Neural-network predictions for real and hypothetical materials (not first-principles results)

We ran ML-r²SCAN on RhMn2Se4 (space group Fd-3m) and found that its spin polarization of the density of states at the Fermi level is 82 %.
We ran ML-r²SCAN on Ag2CaSiSeS3 (space group Cm) and found that its electron polaron coupling constant α is 0.97.
We ran ML-r2SCAN+rVV10 on cubic GaP (110) covered by D022 NbGa3 (112) and found that its minimum distance across the interface d_min is 2.42 Å.
We ran ML-HSE06 on CsTlMgCl6 (space group P312) and found that its estimated spin-orbit-corrected direct band-gap energy is 3.78 eV.
When Al2Ga2GeSe4 (space group Pa-3) is calculated with ML-r2SCAN+SOC, the SOC-corrected r2SCAN band gap is 1.86 eV.
When the point defect Ti_i in Ti7IrSe16 (space group P1) is calculated with ML-r2SCAN with HSE06 band edges (remark: further charges may be stable), the (+/0) thermodynamic transition level below the conduction band edge is 0.04 eV.
When amorphous Co67Zr33 is calculated with ML-r²SCAN (remark: a learned potential made the glass), the CN_avg is 12.3.
When La2Rh4PtSb3 (space group P-4m2) is calculated with ML-r²SCAN, the interband ε_2 at 1.5 eV is 21.0.
We ran ML-r²SCAN on Ca2Mn4InGe3 (space group P-4m2) and found that its single-crystal elastic constant C44 is 41.9 GPa.
We ran ML-r²SCAN on Ba8PtAu2 (space group Pmmn) and found that its interband ε_2 at 2 eV is 8.2.
We ran ML-r2SCAN+rVV10 shifted to the HSE06 gap on O22H18Pt4I4N4S2 (space group P-1) and found that its direct absorption edge (α = 1 μm⁻¹) is 2.95 eV.
We ran ML-r²SCAN on SrMnO2 (space group Pmma) and found that its mean vibrational frequency is 256 cm^-1.
When SrMgAu2Al2 (space group P-3m1) is calculated with ML-r²SCAN, the formation energy per atom including spin-orbit coupling is -0.65 eV/atom.
We ran ML-r²SCAN on Pt2TiCr (space group Immm) and found that its interband ε_2 at 5 eV is 10.0.
We ran ML-r2SCAN+U on V2(PO4)F (space group I41/amd) (temperature: 300 K) and found that its lattice thermal conductivity along the c axis is 9.7 W/m-K.
When RbMnCl3 (space group P63mc) is calculated with ML-HSE06, the reflectivity below the band gap is 0.0652.
When PF3 (space group Im-3) (temperature: 300 K) is calculated with ML-r²SCAN, the κ-weighted median phonon relaxation time is 1.07 ps.
When Au6InAl (space group I4/mmm) is calculated with ML-r²SCAN, the total magnetic moment per atom is 0.000 μB/atom.
We ran ML-r2SCAN+U+rVV10 on MgTiVO4 (space group Imma) and found that its electron density-of-states effective mass is 4.2 mₑ.
When RbKIn2Te4 (space group I422) is calculated with ML-r2SCAN+rVV10 shifted to the HSE06 gap, the direct absorption edge (α = 1 μm⁻¹) is 2.53 eV.
When Ca2IrPt3Ge4 (space group P-4m2) is calculated with ML-r²SCAN, the single-crystal elastic constant C11 is 185 GPa.
We ran ML-r2SCAN shifted to the HSE06 gap on NiNb2N4 (space group C2/c) and found that its direct contribution to the absorption coefficient at 589 nm is 10.8 per μm.
When Rb3LaAs2O6 (space group Cmm2) is calculated with ML-r2SCAN shifted to the HSE06 gap, the direct absorption edge (α = 10 μm⁻¹) is 5.02 eV.
When FeCoRhZn (space group C2/m) is calculated with ML-r²SCAN, the D(E_F) with spin-orbit interaction is 0.441 per eV per atom.
We ran ML-r²SCAN on Rb2LiRhF6 (space group Fm-3m) and found that its Debye temperature T_D is 330 K.
When the point defect V_Zr⁰ in Zr3Al (space group Pm-3n) (in the zirconium-rich limit) is calculated with ML-r²SCAN, the E_f (unrelaxed) is 2.55 eV.
When Bi3YS6 (space group R-3) is calculated with ML-r2SCAN+rVV10, the vibrational free energy F_vib at T = 600 K is -182 meV per atom.
When B2Ga6Sn (space group P-3m1) is calculated with ML-r²SCAN, the interband ε_2 at 1.5 eV is 47.8.
We ran ML-r2SCAN shifted to the HSE06 gap+SOC on Ba2Bi2O2Se3 (space group C2/m) and found that its refractive-index anisotropy at 589 nm is 1.99.
We ran ML-HSE06+SOC on the junction between InGaAs (50% In) and Cd0.3125Mg0.6875S0.875Te0.125 on ZnSe0.5Te0.5(001) and found that its estimated band gap E_g of In0.5Ga0.5As is 0.68 eV.
When NbAl4Sb (space group C2/m) is calculated with ML-r²SCAN, the interband ε_2 at 1.25 eV is 32.9.
We ran ML-r2SCAN+rVV10 with HSE06 band edges on hexagonal WSe2 (0001)/α-AlAsO4 (10-12), lattice match 2 and found that its CBM of WSe2 relative to AlAsO4 is -0.38 eV.